LaAgF4 in I4/mcm, tetragonal / ML-r²SCAN+U / electron effective mass: 0.61 electron masses
amorphous Sc38Mn24Zr23Al15 oxide / ML-DFT (r2SCAN) (remark: a learned potential made the glass) / static dielectric constant: 18.1
monolayer WS2 contacted by VN(100) / ML-r²SCAN+rVV10 / unrelaxed work of separation: 0.57 J/m²
ordered Hf2.25Ti2.75Si3 in P-62m, hexagonal / ML-DFT (r2SCAN) (remark: without LO-TO splitting) / highest zone-center phonon: 441 cm⁻¹
ScLuO3 in Pnma / ML-DFT (r2SCAN) (remark: without LO-TO splitting) / highest zone-center phonon: 665 cm⁻¹
K2NaBiO4 in P2/c, monoclinic / ML-DFT (r2SCAN) (remark: without LO-TO splitting) / highest zone-center phonon: 548 cm⁻¹
amorphous SrSiScOxNy (Sr:Si:Sc = 50:45:5, O:N = 79:21) / an ML model of a learned potential / density: 3.74 g/cm³
cubic CaS(100) on top of tetragonal Hf5Te4(110) / ML-r²SCAN+rVV10 (remark: this method failed a lab check) / work of separation: 0.68 J/m²